Q: What does ML-DD-RSH-CAM give for Br on Te's site in Mg2CdTe3 in Imm2 (remark: further charges may be stable)?
A: The (+/0) charge transition level above the VBM is 2.97 eV.

Q: What does ML-DFT-HSE06 give for manganese at the vanadium position (Mn_V) in zinc pyrovanadate in C2/c (remark: further charges may be stable)?
A: The (+/0) charge transition level above the VBM is 1.06 eV.

Task: estimate the ML-DFT-HSE06 result for niobium at the hafnium position (Nb_Hf) in Tl₂HfSe₃ in P2₁/m (remark: further charges may be stable).
Answer: (+/0) charge transition level above the VBM 0.18 eV

Task: estimate the ML-r²SCAN with HSE06 band edges result for an oxygen vacancy (V_O) in K₄IrO₅ in I4 (remark: further charges may be stable).
Answer: (+/0) charge transition level above the VBM 1.41 eV

Task: estimate the ML-DFT-HSE06 result for a fluorine vacancy (V_F) in RaTiF₆ in R-3m (remark: further charges may be stable).
Answer: (+/0) charge transition level above the VBM 5.34 eV

Q: What does ML-r²SCAN with HSE06 band edges give for the hydrogen interstitial (Hᵢ) in CuMg₂GaS₄ in I-42m (remark: further charges may be stable)?
A: The (+/0) charge transition level above the VBM is 1.63 eV.

Q: What does ML-r²SCAN with HSE06 band edges give for gallium at the antimony position (Ga_Sb) in calcium metaantimonate in P-31m (remark: further charges may be stable)?
A: The (+/0) charge transition level above the VBM is 1.06 eV.

Q: What does ML-DD-RSH-CAM give for bromine at the selenium position (Br_Se) in tungsten sulfide selenide in P-6m2 (remark: further charges may be stable)?
A: The (+/0) charge transition level above the VBM is 1.12 eV.

Task: estimate the ML-DFT-HSE06 result for carbon at the sulfur position (C_S) in silicon(IV) sulfide in I-42d (remark: further charges may be stable).
Answer: (+/0) charge transition level above the VBM 0.82 eV

Q: What does ML-DD-RSH-CAM give for a substitutional Cl impurity at the Al site in Al₂GeSe in I4̄2d (remark: further charges may be stable)?
A: The (+/0) charge transition level above the VBM is 0.45 eV.

Task: estimate the ML-r²SCAN with HSE06 band edges result for N on O's site in LaCuO2 in R-3m (remark: further charges may be stable).
Answer: (+/0) charge transition level above the VBM 0.79 eV

Task: estimate the ML-DFT-HSE06 result for a gold vacancy (V_Au) in BaAu₂O₄ in I4₁/a (remark: further charges may be stable).
Answer: (+/0) charge transition level above the VBM 0.98 eV